At the ML-r²SCAN+rVV10 level, C$_{5}$H$_{4}$VO$_{4}$ (space group P4$_{1}$2$_{1}$2) shows a conduction-band effective mass of 15.6 m_e.

According to ML-r²SCAN, BiMg$_{2}$O$_{6}$Tl (space group R3) has a conduction-band effective mass of 0.28 m_e.

According to ML-r²SCAN+U, ClGaO$_{2}$Sr (space group C2/m) has a conduction-band effective mass of 0.41 m_e.

At the ML-r²SCAN+rVV10 level, Hg3ZrSe2Cl6 (space group P21/c) shows a conduction-band effective mass of 1.17 m_e.

According to ML-r²SCAN+rVV10, FrS$_{2}$Y (space group P2$_{1}$/m) has a conduction-band effective mass of 0.51 m_e.

According to ML-r²SCAN, H$_{2}$O$_{8}$S$_{2}$Zn (space group P2$_{1}$/c) has a conduction-band effective mass of 0.55 m_e.

At the ML-r²SCAN+rVV10 level, C$_{17}$H$_{13}$ClN$_{2}$O (space group P$\bar{1}$) shows a conduction-band effective mass of 6.5 m_e.

At the ML-r²SCAN+U level, Ca$_{4}$O$_{7}$SrTm (space group P1) shows a conduction-band effective mass of 7.1 m_e.

According to ML-r²SCAN, KHg3Pd(AsO4)3 (space group P-1) has a conduction-band effective mass of 0.68 m_e.

According to ML-r²SCAN, ordered Na$_{0.5}$Li$_{3.5}$MgN$_{2}$ (space group P$\bar{1}$) has a conduction-band effective mass of 0.36 m_e.

At the ML-r²SCAN+U level, La$_{2}$MgMnO$_{8}$Sr$_{2}$ (space group P4/mmm) shows a conduction-band effective mass of 0.67 m_e.

According to ML-r²SCAN+rVV10, AsClTe (space group P3m1) has a conduction-band effective mass of 0.262 m_e.

At the ML-r²SCAN level, MoN$_{2}$ (molybdenum dinitride) (space group P6$_{4}$22) shows a conduction-band effective mass of 0.34 m_e.

According to ML-r²SCAN+rVV10, ordered Cs$_{2}$Zn$_{0.25}$Cd$_{0.75}$I$_{2}$Br$_{2}$ (space group Ama2) has a conduction-band effective mass of 0.46 m_e.

At the ML-r²SCAN+U+rVV10 level, Br$_{6}$H$_{2}$Mo (space group R$\bar{3}$) shows a conduction-band effective mass of 2.05 m_e.

According to ML-r²SCAN+rVV10, BiInNa₄CsAsSe₈ (space group #38) has a conduction-band effective mass of 0.52 m_e.